ML estimates for known or invented materials (not first-principles results):

Calculations on La2Hf2O7 (space group Fd-3m) with ML-r²SCAN yield a hole density of states mass of 4.3 m_e. With ML-r2SCAN+rVV10, we obtain for a Cd(0001) coating on tetragonal zirconia-structured ZrO2(001) (remark: this method failed a lab check) a work of adhesion (at most twice the metal's surface energy) of 0.468 J/m². With ML-r²SCAN, we obtain for Ti6CuGa (space group P-6m2) a resistivity times mean free path along worst axis of 38.0 ×10⁻¹⁶ Ω m². Calculations on HfTi5InSnIr2 (space group P4/mmm) with ML-r²SCAN yield a largest atomic moment of 0.51 μB. Calculations on LaRh2Zn4 (space group P42/mnm) with ML-r²SCAN yield a sunlight absorbed by an opaque piece of 38.0 %. Calculations on CaMgGa2In2 (space group P-3m1) with ML-r²SCAN yield a resistivity times mean free path along best axis of 10.6 ×10⁻¹⁶ Ω m². With ML-r²SCAN, we obtain for VAlO4 (space group I-4) a largest longitudinal g of 163 mV m/N. Calculations on MgY2 (space group P-3m1) with ML-r²SCAN yield an absorption of a small sphere in water (400 to 700 nm) of 20.4 μm²/μm³. Calculations on Ca2PdReO6 (space group P21/c) with ML-r²SCAN yield a magnon bandwidth of 79 meV. Calculations on CaYTlS3 (space group P21/m) with ML-r²SCAN yield an electron Frohlich coupling of 2.53. With ML-r²SCAN, we obtain for Ba2(SO4)2·H2O (space group P31) a mean longitudinal polar phonon of 39.7 meV. With ML-r²SCAN, we obtain for Ba2AlSiGe3S3 (space group I-43m) a resistivity times mean free path of 48.8 ×10⁻¹⁶ Ω m². With ML-r²SCAN, we obtain for PdNbRu2 (space group Fm-3m) a spin polarisation at Fermi level of -5 %. With ML-r2SCAN+rVV10, we obtain for a Zr3GeO8(001) [I-42m]/AlP(110) [F-43m] junction a shortest distance across of 1.79 Å. Calculations on Be3N2 (triberyllium dinitride) (space group Pbcn) with ML-r2SCAN shifted to the HSE06 gap yield an onset of direct absorption at 1 per μm of 5.79 eV. With ML-r2SCAN+rVV10 shifted to the HSE06 gap, we obtain for C4H7BrINO2 (space group Cc) a refractive index at 589 nm of 1.83. Calculations on RaBi2Sb2O7 (space group Pm) with ML-r²SCAN yield an electron density of states mass of 1.13 m_e. With ML-r²SCAN, we obtain for BaMg5Si3 (space group Cmcm) a states at Fermi level with spin-orbit coupling of 0.0269 per eV per atom. Calculations on YMgCuNi (space group F-43m) with ML-r²SCAN yield a plasmonic quality −ε1/ε2 at 633 nm of 0.70. Calculations on BeMg6NiO8 (space group P4/mmm) (300 K) with ML-r2SCAN+U yield a median free path (heat carriers) of 179 nm. With ML-r²SCAN, we obtain for AgPO2N2H4 (space group P43212) an isochoric specific heat at 298 K of 0.606 J/(g K). Calculations on Bi2Sn2Se5 (space group R3m) with ML-r2SCAN and r2SCAN+rVV10 yield a reflectance below the gap of 0.412. Calculations on Ba4Cu3Al (space group Pmm2) with ML-r²SCAN yield a highest plasma frequency of 3.13 eV. With ML-r²SCAN, we obtain for CsTmS2 (space group R-3m) a hole polaron binding of 84 meV.